Output of a DFT surrogate for materials that may not exist:

According to ML-r²SCAN+rVV10 with HSE06 band edges, Fm-3m ZrO2(111) on Pnma YScO3(110) has a valence offset (film less substrate) of -0.09 eV.
According to ML-r²SCAN with HSE06 band edges, indium arsenide (001) covered by ZrRh3 (remark: this method failed a lab check) has an electron barrier of -0.33 eV.
According to ML-r2SCAN meta-GGA, BaPtTeO6 (P312) (at 300 K) has an isotopically pure lattice thermal conductivity of 8.5 W/(m K).
According to ML-GGA-PBEsol, Au6In2Ba6K (#139) has a shear modulus of 11.9 GPa.
According to ML-r²SCAN+rVV10 with HSE06 band edges, Fm-3m LaTe(100) on C2/m Lu2Si2O7(010) (remark: this method failed a lab check) has an electron barrier of 1.58 eV.
At the ML-r²SCAN+rVV10 with HSE06 band edges level, 1L-MoSSe (Se side down)/Ti2CCl2 (remark: this method failed a lab check) shows an electron barrier of 1.10 eV.
At the ML-r2SCAN meta-GGA level, amorphous 53.4ZnO-24.2In2O3-22.4SnO2 (mol%) (remark: a learned potential made the glass) shows a static dielectric constant of 15.1.
According to ML-HSE06 hybrid DFT, Sn2Ti (#70) has an estimated band gap of 0.00 eV.
At the ML-r2SCAN meta-GGA level, amorphous Ta49Si43Sr8 oxynitride with 23% N (remark: a learned potential made the glass) shows a formation energy of -2.47 eV/atom.
According to ML-r²SCAN+rVV10 with HSE06 band edges, a NaCl-type lithium iodide (100)/tetragonal AlInP2(001) [zincblende (100)] junction, fit 3 has a valence offset (film less substrate) of -1.16 eV.
At the ML-r²SCAN with hybrid band edges level, an a-Be0.9Ti0.1O1.1 gate dielectric on 4H-SiC (remark: a learned potential made the glass; this method failed a lab check) shows an electron barrier of 0.94 eV.
According to ML-r²SCAN+rVV10, indium(101) deposited on TaN-terminated ditantalum nitride (10−11) (remark: this method failed a lab check) has a work of separation of 1.71 J/m².
According to ML-DD-RSH-CAM, N on Ga's site in GaIn3N4 (Pm) (remark: further charges may be stable) has a transition level above valence band (0/-1) of 1.61 eV.
At the ML-r²SCAN+rVV10 level, a (101) slab of Zn2YLiS4 (#34) shows an ionization potential of 5.89 eV.
According to ML-r2SCAN meta-GGA, Ga4PdIr3 (#123) has an estimated band gap of 0.00 eV.
At the ML-r2SCAN meta-GGA level, Nd3ReO7 (Ima2) shows a formation energy of -3.09 eV per atom.
According to ML-r²SCAN+rVV10 with HSE06 band edges, a vacant oxygen site (VO) in K3OBr (#221) (remark: further charges may be stable) has a transition level above valence band (+1/0) of 2.09 eV.
At the ML model of a dielectric-dependent hybrid + spin-orbit coupling level, the strontium hafnate–BaZrxGe1−xO3 (x = 0.5) heterointerface (substrate: Sr0.5Pb0.5Hf0.5Sn0.5O3(001)) (remark: this method failed a lab check) shows a hole barrier from the first layer into the second of -0.30 eV.
According to ML-r2SCAN meta-GGA, the copper–molybdenum anti-site defect pair in MoCuSe4 (#4) (charge: 0) has an energy to exchange two nearby atoms of 2.05 eV.
According to ML-r2SCAN meta-GGA, NiTeTi2 (#164) has an estimated band gap of 0.00 eV.
At the ML-r2SCAN meta-GGA level, CuHf2N (#63) shows a plasma frequency of 3.55 eV.
At the ML-r²SCAN+rVV10 level, a (101) slab of CuC5N2H5I (#2) (from the bulk band edges) shows an ionization potential of 4.71 eV.
According to ML-r2SCAN meta-GGA, ScPt3 on GaN(10-10) has an interface energy of 1.15 J/m².
At the ML-r²SCAN+rVV10 level, AgBiPtS3 (P212121) (temperature: 300) shows a mean lattice thermal conductivity with one isotope of each element at 300 K by the Boltzmann equation in r2SCAN of 1.15 W/(m K).
At the ML-r²SCAN+rVV10 level, hexagonal yttrium disilicide (10-11) deposited on titanium disilicide (021) [Cmcm] (remark: this method failed a lab check) shows a work of separation of 1.91 J/m².
According to ML-DFT-LDA, Li2GaBiPd8 (F-43m) has a shear modulus of 40.6 GPa.
According to ML-r²SCAN+rVV10, amorphous 90.6SiO2-4.2K2O-5.2ZrO2 (mol%) (remark: a learned potential made the glass) has a density of 2.33 g/cm³.
According to ML-r2SCAN meta-GGA, ZnGa4V (#229) has a formation energy of -0.12 eV per atom.
According to ML-r2SCAN meta-GGA, Pb2AlScNa2F12 (#2) has a static dielectric constant of 13.4.
At the ML-r²SCAN+rVV10 level, orthorhombic calcium titanate (010) deposited on hexagonal zinc oxide (10-10) (remark: this method failed a lab check) shows a work of separation of 1.74 J/m².
According to ML-r2SCAN meta-GGA, Ga2SrLa8 (#12) has a shear modulus of 13.0 GPa.
According to ML-r2SCAN meta-GGA, a dilute Mn solute in Al (Fm-3m) has a heat of solution from its element of -0.61 eV.